1. Na10Pb4O13 in P-1, triclinic, Br-for-O substitution (BrO): ML-r2SCAN with HSE06 band edges (remark: further charges may be stable) ε(0/+) − Ev 2.2 eV